These calculated values have been blurred a little, so none is exact

{"formula": "diamond cubic Si", "sg": "Fd-3m", "case": "Pt on Si's site next to interstitial Si", "xc": "approximate HSE06 hybrid DFT", "remark": "Pt_Si–Si_i(0) has rearranged away from the named sites", "E_bind (Pt_Si⁰ + Si_i⁰ -> (Pt_Si–Si_i)⁰, positive if bound) [eV]": 3.54}
{"formula": "theta-aluminum oxide", "sg": "C2/m", "case": "Al-site Si adjacent to Al-site Si", "xc": "approximate HSE06 hybrid DFT", "E_bind (Si_Al⁻ + Si_Al⁻ -> (Si_Al–Si_Al)²⁻, positive if bound) [eV]": 1.16}
{"formula": "zinc-blende cadmium telluride", "sg": "F-43m", "case": "Te-site As adjacent to Te-site P", "xc": "approximate HSE06 hybrid DFT", "E_bind (As_Te⁻ + P_Te⁻ -> (As_Te–P_Te)²⁻, positive if bound) [eV]": -0.16}
{"formula": "diamond-cubic germanium", "case": "Si–vacancy pair", "xc": "approximate HSE06 hybrid DFT", "E_bind (Si_Ge⁰ + V_Ge⁻ -> (Si_Ge–V_Ge)⁻, positive if bound) [eV]": -0.29}
{"formula": "wurtzite zinc oxide", "sg": "P6_3mc", "case": "O monovacancy adjacent to H at an interstitial site", "xc": "approximate HSE06 hybrid DFT", "E_bind (V_O²⁺ + H_i⁺ -> (V_O–H_i)³⁺, positive if bound) [eV]": -1.08}
{"formula": "monoclinic IGZO", "sg": "P2/m", "case": "Ga antisite on the Zn site adjacent to Zn-site Mg, alloy in an ordered configuration", "xc": "approximate HSE06 hybrid DFT", "E_bind (neutral defects, positive if bound) [eV]": 0.74}
{"formula": "β-silicon nitride", "sg": "P6_3/m", "case": "Si-site Al adjacent to H at an interstitial site", "xc": "approximate HSE06 hybrid DFT", "E_bind (neutral defects, positive if bound) [eV]": 4.67}
{"formula": "α-quartz SiO2", "sg": "P3221", "case": "interstitial F next to interstitial F", "xc": "approximate HSE06 hybrid DFT", "remark": "the host may rearrange around F_i–F_i(0); F_i can rearrange into a lower defect", "E_bind (neutral defects, positive if bound) [eV]": 2.18}
{"formula": "beta-Ga2O3", "sg": "C2/m", "case": "Ca on Ga's site next to Li on Ga's site", "xc": "approximate HSE06 hybrid DFT", "E_bind (Ca_Ga⁻ + Li_Ga²⁻ -> (Ca_Ga–Li_Ga)³⁻, positive if bound) [eV]": -1.04}
{"formula": "monoclinic ordered Hf0.5Zr0.5O2", "sg": "Pc", "case": "Hf-site Ta adjacent to H at an interstitial site, alloy in an ordered configuration", "xc": "approximate HSE06 hybrid DFT", "E_bind (Ta_Hf⁰ + H_i⁻ -> (Ta_Hf–H_i)⁻, positive if bound) [eV]": -0.06}
{"formula": "rutile SnO2", "sg": "P42/mnm", "case": "N on O's site next to Zn on Sn's site", "xc": "approximate HSE06 hybrid DFT", "remark": "N_O(+4) may not be converged; the host may rearrange around N_O(+4)", "E_bind (N_O⁴⁺ + Zn_Sn⁻ -> (N_O–Zn_Sn)³⁺, positive if bound) [eV]": 6.35}
{"formula": "cubic diamond (carbon)", "case": "C interstitial adjacent to a C interstitial", "xc": "approximate HSE06 hybrid DFT", "E_bind (C_i⁻ + C_i⁰ -> (C_i–C_i)⁻, positive if bound) [eV]": 6.89}